Surrogate-model predictions

crystal; method; remark; work of separation [J/m²]
Fd-3m Ge(111) on Pnma ScAlO3(001); estimated r2SCAN+rVV10; -; 1.18
Ta(110) on In2O3(0001) (corundum structure); estimated r2SCAN+rVV10; this method failed a lab check: a work of adhesion's change between two substrates; 3.63
Pd(111) on HfSi2(101) (C49 structure); estimated r2SCAN+rVV10; this method has passed no lab check, and failed one on pairs that react; 4.18
Hf(0001) coating on B-terminated VB2(0001) (aluminium diboride structure); estimated r2SCAN+rVV10; this method has passed no lab check, and failed one on pairs that react; 7.3
I4/mmm In(001) on Pnma TiSi(210); estimated r2SCAN+rVV10; -; 1.47
Pmmn CuTe(001) on Fm-3m HfC(100); estimated r2SCAN+rVV10; -; 0.77
RbLuO2(0001) with a Mo(111) overlayer; estimated r2SCAN+rVV10; this method failed a lab check: work of separation; 0.44
Pnnm NiSb2(010) on Pnma IrSi(011); estimated r2SCAN+rVV10; -; 1.65
Ni3Si(111) with a TaB2(10-11) overlayer; estimated r2SCAN+rVV10; -; 3.87
GaAs(110) with a PdTe2(0001) overlayer; estimated r2SCAN+rVV10; this method failed a lab check: work of separation; 0.36
TaTe4(100) with a NbAs2(20-1) overlayer; estimated r2SCAN+rVV10; -; 0.57
C2/m Ni3Sn4(100) on R-3m Tl2O(0001); estimated r2SCAN+rVV10; this method failed a lab check: work of separation; 1.09
BP(100) with a Cu2CdSnTe4(001) overlayer; estimated r2SCAN+rVV10; -; 1.08
LiOH(001) with a CrB4(101) overlayer; estimated r2SCAN+rVV10; this method failed a lab check: work of separation; 0.37
Cmcm NbB(010) on R-3 MgPdF6(01-12); estimated r2SCAN+rVV10; this method failed a lab check: work of separation; 5.44
SrTl(111) with a PtSe2(0001) overlayer; estimated r2SCAN+rVV10; -; 1.14
CoSi2(110) with a NbB(001) overlayer; estimated r2SCAN+rVV10; -; 3.8
NdSe(100) with an YZn(100) overlayer; estimated r2SCAN+rVV10; -; 1.48
Ru(0001) coating on ZrO2(210) (polar orthorhombic hafnia structure); estimated r2SCAN+rVV10; this method failed a lab check: a work of adhesion's change between two substrates; 1.37
Ca3WO6(001) with an AlInP2(001) [zincblende (100)] overlayer; estimated r2SCAN+rVV10; -; 1.41
PtAl(110) with a NiMnSb(100) overlayer; estimated r2SCAN+rVV10; -; 3.22
Pt(111) with a PtGe2(110) overlayer; estimated r2SCAN+rVV10; -; 3.2
CoAl(100) with a NiAl(110) overlayer; estimated r2SCAN+rVV10; -; 4.8
LuPd(100) with an AuSn(10-11) overlayer; estimated r2SCAN+rVV10; -; 3.07